Crystal	Space group	Theory	Remark	Result
barium palladium silicide BaPd2Si3	No. 191	ML-DFT-r2SCAN	-	estimated bandgap energy 0.00 eV
amorphous Fe45B35Co20	-	ML-DFT-r2SCAN	a learned potential made the glass	density ρ 7.29 g/cm3